Machine-learning estimates, not calculations

ML-estimated r2SCAN+rVV10 predicts that Imm2 Cu2SnTe3(121) on P42/mnm TaO2(100) has a separation work of 0.82 J/m².